Machine-learning estimates, not calculations

crystal	method	remark	interfacial work of separation [J/m²]
P63/mcm Zr5Al3C(10-10) on Pm-3m HoRh(110)	ML-estimated r2SCAN+rVV10	-	3.1
Pb(001)/BaO(110) stack	ML-estimated r2SCAN+rVV10	this method failed a lab check: a work of adhesion's change between two substrates	0.8
NbRuSb(110) grown on cubic PbTiO3(110)	ML-estimated r2SCAN+rVV10	-	2
SrHBr(001) grown on rhombohedral InSe(0001)	ML-estimated r2SCAN+rVV10	-	0.2
Ag(001)/HfSi2(101) stack	ML-estimated r2SCAN+rVV10	this method has passed no lab check, and failed one on pairs that react	2
Mo2N(101) grown on YMg(100)	ML-estimated r2SCAN+rVV10	-	3.4
PbTi3O7(001) grown on tetragonal PbTiO3(100)	ML-estimated r2SCAN+rVV10	-	1.4
Nb3Te(111) grown on Co2Si(001)	ML-estimated r2SCAN+rVV10	-	4.4
SrNb2O6(101) grown on BaGeO3(001)	ML-estimated r2SCAN+rVV10	-	0.9
Y4C5(100) grown on HfGeTe4(010)	ML-estimated r2SCAN+rVV10	this method failed a lab check: work of separation	1
Ga4GeO8(001) grown on MgH2(110)	ML-estimated r2SCAN+rVV10	-	2
Sr2TiO4(001) grown on Bi2In4S9(001)	ML-estimated r2SCAN+rVV10	-	0.8